# Machine-learning estimates

[ML-r²SCAN+rVV10] Si30H30N6O4 in P-1, no. 2: mean electron mass = 2.15 electron masses
[ML-r²SCAN] AuVO4 in C2/c, no. 15: mean electron mass = 2.74 electron masses
[ML-r²SCAN+rVV10] GaNbSbO5 in P21/c, no. 14: mean electron mass = 2.42 electron masses
[ML-r²SCAN] Eu2BrClF2 in P4mm, no. 99: mean electron mass = 0.56 electron masses